{"compound": "rhombohedral germanium telluride (11-20) covered by cubic nickel monoaluminide (110), fit 2", "method": "ML-r2SCAN+rVV10 with HSE06 band edges", "remark": "this method failed a lab check", "electron barrier [eV]": 0.56}